Ca$_{2}$YAlTe$_{5}$ (Cmc2$_{1}$, orthorhombic); ML-r2SCAN+rVV10 (remark: without LO-TO splitting); highest-frequency Γ mode without LO–TO splitting: 362 cm-1
BaIn$_{2}$(PO$_{4}$)$_{2}$ (R$\bar{3}$, rhombohedral), P_In–In_P double antisite, charge: 0; ML-r2SCAN+U; formation energy of a close antisite pair: 4.17 eV
La$_{2}$Te$_{5}$O$_{13}$ (P$\bar{1}$, triclinic); ML-r2SCAN+rVV10; shear modulus μ: 28.6 GPa
GeAs$_{3}$OsSe$_{2}$ (Pnna, orthorhombic); ML-GW (G₀W₀@r2SCAN); predicted band gap: 1.02 eV